Properties predicted by machine learning for known or invented materials (not calculations):

* BeCd₂S₃ (Imm2): ML-r2SCAN maximum e31,f of a clamped film 0.272 C/m²